Cs₆Tl₂In₂Br₉Cl₉ (#167) / ML-r2SCAN+rVV10 and r2SCAN / intensity of the strongest IR band: 649 km/mol
HgV2O6 (P-31m) / ML-r2SCAN meta-GGA / intensity of the strongest IR band: 9624 km/mol
HoWO4Cl (C2/m) / ML-r2SCAN meta-GGA / intensity of the strongest IR band: 1326 km/mol
BaMnF4 (I41/a) / ML-r2SCAN+U and HSE06 / intensity of the strongest IR band: 488 km/mol
Bi₅S₉ (#1) / ML-r2SCAN+U and HSE06 / intensity of the strongest IR band: 1385 km/mol
N24H20BRb (I-42m) / ML-r2SCAN+rVV10 and r2SCAN / intensity of the strongest IR band: 3697 km/mol
Zn2GeSnAs4 (I-4) / ML-r2SCAN meta-GGA / intensity of the strongest IR band: 375 km/mol
SrSc₄O₇ (#31) / ML-r2SCAN meta-GGA / intensity of the strongest IR band: 1939 km/mol
Rb₂AgSbCl₆ (#225) / ML-r2SCAN+rVV10 and r2SCAN / intensity of the strongest IR band: 1403 km/mol
LiAl₅Sb₅I (#160) / ML-r2SCAN+rVV10 and r2SCAN / intensity of the strongest IR band: 1216 km/mol
LiTlO₂ (#14) / ML-r2SCAN meta-GGA / intensity of the strongest IR band: 482 km/mol
YGaMoO₆ (#163) / ML-r2SCAN meta-GGA / intensity of the strongest IR band: 3383 km/mol